## Sr2ErRuS6 (P21/c)
ML-r2SCAN meta-GGA results
remark: without LO-TO splitting
highest zone-center phonon: 381 cm-1

## Hf4Co3Si2Mo3 (I4/mmm)
ML-r2SCAN meta-GGA results
remark: without LO-TO splitting
highest zone-center phonon: 361 cm-1

## Cu2O(SO4) (copper(II) oxysulfate) (P43212, No. 96)
ML-r2SCAN+U results
remark: without LO-TO splitting
highest zone-center phonon: 1176 cm-1

## ytterbium stannate pyrochlore
ML-r2SCAN0 results
remark: without LO-TO splitting
highest zone-center phonon: 761 cm-1

## Ba4Hf4Sc2Pd4O23 (P4/mmm, No. 123)
ML-r2SCAN meta-GGA results
remark: without LO-TO splitting
highest zone-center phonon: 775 cm-1

## Zr2O3(CO3) (P21)
ML-r2SCAN meta-GGA results
remark: without LO-TO splitting
highest zone-center phonon: 1576 cm-1

## NaZr2CoGe3O12 (P-1, No. 2)
ML-r2SCAN+U results
remark: without LO-TO splitting
highest zone-center phonon: 907 cm-1

## KV3Si6O17 (Cc)
ML-r2SCAN+U+rVV10 results
remark: without LO-TO splitting
highest zone-center phonon: 1184 cm-1

## MgBeS2 (I-42d, No. 122)
ML-r2SCAN+rVV10 results
remark: without LO-TO splitting
highest zone-center phonon: 536 cm-1

## LiVO(SeO4) (P-1, No. 2)
ML-r2SCAN+U results
remark: without LO-TO splitting
highest zone-center phonon: 950 cm-1

## K12U2Ta9BiO36 (Im-3m, No. 229)
ML-r2SCAN+U results
remark: without LO-TO splitting
highest zone-center phonon: 894 cm-1

## Bi2Po2O7 (Fd-3m, No. 227)
ML-r2SCAN meta-GGA results
remark: without LO-TO splitting
highest zone-center phonon: 600 cm-1

## K2CoP2O7 (P-421m, No. 113)
ML-r2SCAN+U results
remark: without LO-TO splitting
highest zone-center phonon: 1193 cm-1

## Y2Zr4O11 (Cm)
ML-r2SCAN meta-GGA results
remark: without LO-TO splitting
highest zone-center phonon: 733 cm-1

## CuSn5O6 (C2/m, No. 12)
ML-r2SCAN meta-GGA results
remark: without LO-TO splitting
highest zone-center phonon: 583 cm-1

## Sr5Nb2O10 (C2, No. 5)
ML-r2SCAN meta-GGA results
remark: without LO-TO splitting
highest zone-center phonon: 788 cm-1